SiO$_{2}$/HfO$_{2}$ (amorphous, oxide dipole layer with Na/Sr = 75/25) by ML-r2SCAN (remark: a learned potential made the glass; this method failed a lab check; the HfO2 is largely crystalline) -> threshold voltage shift -1.528 V
tetragonal Ni$_{5}$Ga$_{2}$Si (No. 139) by ML-r2SCAN -> ΔH$_{f}$ -0.37 eV atom⁻¹